Surrogate-model predictions

a hexagonal ZrTe(10-11)/tetragonal YPO₄(110) stack was studied in ML-estimated r2SCAN+rVV10 (remark: this method failed a lab check: work of separation), where its work of separation equals 1.08 J m⁻².

Within ML-estimated r2SCAN+rVV10, an orthorhombic Y₄C₅(010)/tetragonal In(110) stack is found to have a work of separation of 1.7 J m⁻².

a cubic PrH₂(111)/cubic Th(100) stack was studied in ML-estimated r2SCAN+rVV10, where its work of separation equals 1.57 J m⁻².

Within ML-estimated r2SCAN+rVV10, P4/mmm NbIr(100) on P-6m2 NbN(10-10) is found to have a work of separation of 4.1 J m⁻².

Within ML-estimated r2SCAN+rVV10, Ba(110) on MoC(10−11) (tungsten carbide structure) (remark: this method has passed no lab check, and failed one on pairs that react) is found to have a work of separation of 1.75 J m⁻².

P-62m TaN(10-10) on P63/mmc NiSb(10-10) was studied in ML-estimated r2SCAN+rVV10, where its work of separation equals 2.46 J m⁻².

an orthorhombic Cr₃C₂(101)/cubic ErSb(100) stack was studied in ML-estimated r2SCAN+rVV10, where its work of separation equals 2.44 J m⁻².

I4/mmm SrGa4(112) on I41/amd Mo2N(001) was studied in ML-estimated r2SCAN+rVV10, where its work of separation equals 2.58 J m⁻².